Approximate values from a learned model for known or invented materials (not first-principles results):

When HfIrRhY [F-43m, no. 216] is calculated with ML-r²SCAN, the imaginary part of the interband dielectric function at 1.5 eV is 14.

When Ba2Cs2NpO6 [C2/m, no. 12] is calculated with ML-r2SCAN shifted to the HSE06 gap + spin-orbit coupling, the predicted absorption edge offset above Eg is 0.93 eV.